TlNa2CsAt4 [R-3m], (01-18) surface plane | ML-r2SCAN+rVV10 | valence band maximum below the vacuum level 5.28 eV
WMo2Sr3O12 [P-1], (0 1 0) surface plane | ML-r²SCAN | valence band maximum below the vacuum level 7.15 eV
YCa3Sb3 [R-3], (11-20) surface plane | ML-r2SCAN+rVV10 | valence band maximum below the vacuum level 3.86 eV
Ca2SrO3 [P-3m1], (01-12) surface plane | ML-r²SCAN | valence band maximum below the vacuum level 4.01 eV
NbRbS3 [Pnma], (0 0 1) surface plane | ML-r2SCAN+rVV10 | valence band maximum below the vacuum level 5.51 eV
MgSi2Se5 [Cmce], (001) surface | ML-r²SCAN | valence band maximum below the vacuum level 6.17 eV
NaAl3N6 [Pmn21], (1 1 0) surface plane | ML-r²SCAN | valence band maximum below the vacuum level 4.04 eV
MgSrBaS3 [Pnma], (1 0 0) surface plane | ML-r²SCAN | valence band maximum below the vacuum level 4.94 eV
ZnCdTe2 [R3m], (11-20) surface plane | ML-r²SCAN | valence band maximum below the vacuum level 5.49 eV
Al2GaScO6 [R3], (01-15) surface plane | ML-r2SCAN+rVV10 | valence band maximum below the vacuum level 6.81 eV
Ba4CeIr2O12 [R-3m], (01-15) surface | ML-r²SCAN | valence band maximum below the vacuum level 5.02 eV
Bi2CuRb4Sb9Se15 [Imm2], (3 1 0) surface plane | ML-r2SCAN+rVV10 | valence band maximum below the vacuum level 4.44 eV
zinc orthoperiodate [R-3], (0001) surface plane | ML-r²SCAN | valence band maximum below the vacuum level 7.36 eV
AgMg2AlTe4 [P-1], (-111) surface | ML-r2SCAN+rVV10 | valence band maximum below the vacuum level 5.62 eV
CuCd2GaSe4 [Cm], (010) surface | ML-r²SCAN | valence band maximum below the vacuum level 5.21 eV
Fe2WO6 [R3m], (11-20) surface | ML-r²SCAN | valence band maximum below the vacuum level 7.08 eV